Surrogate-model predictions

With estimated HSE06, we obtain for the nearest-neighbour configuration of an interstitial Cl atom and substitutional N on the O site in theta-Al2O3 a binding energy of the pair in charge state -1 of 0.54 eV.
With ML-HSE06, we obtain for As substituting O and migrating via a O vacancy with charge +1 in ZrO2 (monoclinic) a rate-limiting migration barrier of 2.61 eV.
Calculations on interstitially diffusing Nb in charge state +5 in zinc-blende GaAs with estimated r2SCAN yield a migration barrier of 2.33 eV.
Calculations on interstitial Ta diffusion in SiC (P63mc) (4H, charge +1) with surrogate r2SCAN yield a kinetic barrier to long-range diffusion of 2.64 eV.
With ML-predicted HSE06, we obtain for interstitial Li and the Y_Ge substitutional defect on neighbouring sites in α-quartz GeO2 a pair binding energy (Y_Ge(-1) + Li_i(+1) → Y_Ge–Li_i(0)) of 1.14 eV.
Calculations on Ti on Si's site next to interstitial Ni in diamond cubic Si with ML-estimated HSE06 yield a E_B (neutral) of 0.15 eV.
Calculations on the nearest-neighbour configuration of the N_Te substitutional defect and a single B atom replacing Zn in ZnTe (F-43m) with ML-estimated HSE06 yield a complex binding energy for total charge -2 of 0.15 eV.
With ML-predicted HSE06, we obtain for a complex of F in place of one O atom and S on the O site in alpha-quartz SiO2 (P3221) a reaction energy gain for F_O(+1) + S_O(0) → F_O–S_O(+1) of 0.59 eV.
Calculations on a Nb_Ga substitution beside substitutional Mo on the Ga sublattice in wurtzite GaN (P63mc) with ML-estimated HSE06 (remark: shallow levels aren't counted) yield a ε(+5/+4) referenced to the valence band edge of 0.09 eV.
With surrogate HSE06, we obtain for a nearest-neighbor pair of interstitial oxygen and gallium replacing a zinc atom in wurtzite ZnO (P63mc) a binding energy (positive if they attract) (Ga_Zn(+1) + O_i(0) → Ga_Zn–O_i(+1)) of -0.05 eV.
Calculations on Pd_i [+2] in zinc-blende InP with surrogate r2SCAN yield an energy barrier for diffusion (excluding formation) of 0.81 eV.
With ML-estimated HSE06, we obtain for the F_i-N_i pair in zinc-blende GaP (F-43m) (remark: shallow levels aren't counted) a E_C − ε(+1/0) of 2.09 eV.